Compound  Symmetry  System  Functional  Result
Hf5NdN4  I4/m  V_N×, at the N-rich extreme  ML-r2SCAN  formation energy E_f 3.93 eV
Ca4Zn2Ni7O13  P2_1/c  -  ML-r2SCAN  effective mass of holes 1.96 m_e